Surrogate-model predictions

When Hf2Si(101) (I4/mcm)/MnTe(10-12) (P6_3/mmc) is calculated with surrogate r2SCAN+rVV10 (remark: this method failed a lab check: work of separation), the work of separation is 1.83 J/m².
When GaSb(111)A (F-43m)/InP(111)B (F-43m) is calculated with surrogate r2SCAN+rVV10, the work of separation is 1.98 J/m².
We ran surrogate r2SCAN+rVV10 on Ta6S(001) (C2/c)/WC(10-11) (P-6m2) and found that its work of separation is 4.69 J/m².
We ran surrogate r2SCAN+rVV10 on Fd-3m YRh2(110) on P-3m1 Co2AlSi2(11-20) and found that its work of separation is 3.57 J/m².
We ran surrogate r2SCAN+rVV10 on YScO3(110) (Pnma)/B6O(0001) (R-3m) and found that its work of separation is 3.01 J/m².
When YGe(001) (Cmcm)/AlInP2(100) (P-4m2) [zincblende (110)] is calculated with surrogate r2SCAN+rVV10 (remark: this method failed a lab check: work of separation), the work of separation is 1.26 J/m².
We ran surrogate r2SCAN+rVV10 on InAs(111)A (F-43m)/KNdS2(0001) (R-3m) and found that its work of separation is 0.31 J/m².
We ran surrogate r2SCAN+rVV10 on BaZnF4(010) (Cmc2_1)/GeO2(100) (P4_2/mnm) and found that its work of separation is 0.89 J/m².